These calculated values have been blurred a little, so none is exact

Compound & Symmetry & Case & Functional & Remark & Result \\
\hline
m-HfO2 & - & Mg on the Hf site paired with a Sc_Hf substitution & approximate HSE06 & the host may rearrange around Mg_Hf(+1) & association energy for Mg_Hf(+1) + Sc_Hf(-1) → Mg_Hf–Sc_Hf(0) 0.93 eV \\
diamond cubic Si & Fd-3m & Te on Si's site next to interstitial Cl & approximate HSE06 & - & binding energy (attraction positive) for Te_Si(0) + Cl_i(+1) → Te_Si–Cl_i(+1) 1.37 eV \\